Within ML-r²SCAN shifted to the HSE06 gap, LiTmSnS₄ (space group Imma) (remark: 4f levels left out) is found to have an estimated blueshift of the absorption onset from the bandgap of 0.36 eV.
Within ML-r²SCAN+rVV10 shifted to the HSE06 gap, Tl₃AsS₃ (space group P2₁/m) is found to have an estimated blueshift of the absorption onset from the bandgap of 0.17 eV.
Sr2Mg6In2Bi5As (space group P3m1) was studied in ML-r²SCAN+rVV10 shifted to the HSE06 gap, where its estimated blueshift of the absorption onset from the bandgap equals 0.26 eV.
C₁₁H₁₀Cl₂O₃ (space group P2₁/m) was studied in ML-r²SCAN+rVV10 shifted to the HSE06 gap, where its estimated blueshift of the absorption onset from the bandgap equals 0.06 eV.
Within ML-r²SCAN+rVV10 shifted to the HSE06 gap, C₂₀H₁₄N₂O₈ (space group P-1) is found to have an estimated blueshift of the absorption onset from the bandgap of 0.06 eV.
As₄MnS₇ (space group C2/m) was studied in ML-r²SCAN shifted to the HSE06 gap, where its estimated blueshift of the absorption onset from the bandgap equals 0.17 eV.
YbBr₂ (space group Pbca) was studied in ML-r²SCAN shifted to the HSE06 gap+SOC, where its estimated blueshift of the absorption onset from the bandgap equals 0.24 eV.
NaSr₄O₄F (space group I4/m) was studied in ML-r²SCAN shifted to the HSE06 gap, where its estimated blueshift of the absorption onset from the bandgap equals 0.10 eV.
Within ML-r²SCAN+U+rVV10 shifted to the HSE06 gap, K4RbTi2TlI12 (space group P1) is found to have an estimated blueshift of the absorption onset from the bandgap of 0.11 eV.
Sn₅IrBr₅ (space group C2/m) was studied in ML-r²SCAN+rVV10 shifted to the HSE06 gap, where its estimated blueshift of the absorption onset from the bandgap equals 0.14 eV.
Within ML-r²SCAN+rVV10 shifted to the HSE06 gap, YAgTeSe (space group Cmm2) is found to have an estimated blueshift of the absorption onset from the bandgap of 0.62 eV.
Within ML-r²SCAN+rVV10 shifted to the HSE06 gap, C₁₁H₁₁IN₄O (space group P-1) is found to have an estimated blueshift of the absorption onset from the bandgap of 0.06 eV.